Estimates, from a fitted model

Each compound, then its ML-estimated relative permittivity
KSr2B3O7 (No. 31) is 7.3
Er3AlCl12 is 6.1
tin tetrachloride is 4.53
Al0.98Ga0.02CuS2 is 7.6
Ba3O11Tm2Zn5 (No. 216) is 14.6
Co(HSe)2 is 8.6
Sr3InRhO6 (No. 167) is 12.2
Ba4La3YO10 is 28.8
P63/mcm ZrF3 is 7.5
Sr0.85Mg0.15Cl2 is 7.6
PbTi0.29Sn0.71O3 (No. 99) is 368
In2H6B6O15 is 6.8
Ba2NdTaO6 is 38.9